Learned estimates of DFT results for materials that may not exist (not simulated directly)

LaAgZnAs2 [P3m1]; ML-r2SCAN+rVV10; conduction-band effective mass: 0.3 m_e
a-Fe0.65B0.2P0.15; ML-r2SCAN (remark: a learned potential made the glass; the modulus is about 15% above a fully relaxed glass's); E: 175 GPa
K6Zn11Sn3Ge2P16 [Pmc21]; ML-HSE06; estimated bandgap energy: 1.0 eV
SiBi2Sn2O9 [I4/mmm]; ML-r2SCAN; electronic dielectric permittivity εel (r2SCAN meta-GGA): 4.8
LaAu3Zn5(10-10) slab [P63/m]; ML-r2SCAN; electron work function: 3.9 eV
Pm-3m SrZrO3(100)/P-62m CaP(10-10); ML-r2SCAN+rVV10 (remark: this method failed a lab check); work per unit area to separate the interface into two free surfaces: 1.5 J/m^2
NaNi6Sb13 [I-4m2]; ML-r2SCAN; shear modulus μ: 35 GPa
Hf3WN6 [Pna21]; ML-r2SCAN; mean κ_lat at 300 K with no phonon–isotope scattering (r2SCAN phonon BTE): 5 W m⁻¹ K⁻¹
InGeF3 [Cm]; ML-r2SCAN+rVV10; estimated bandgap energy: 2.6 eV
FrSc8GeS5 [I4/mmm]; ML-r2SCAN; electron-phonon resistivity at 300 K: 65 micro-ohm cm
beta-NH4LiSO4 [Pna21], V_O defect, under the most favorable growth conditions for the defect; ML-r2SCAN with HSE06 band edges (remark: further charges may be stable); formation energy for EF in the middle of the band gap: 1.2 eV
a-SiTiOxNy (Si:Ti = 68:32, O:N = 62:38); ML-r2SCAN+rVV10 (remark: a learned potential made the glass); E_form: -2.3 eV per atom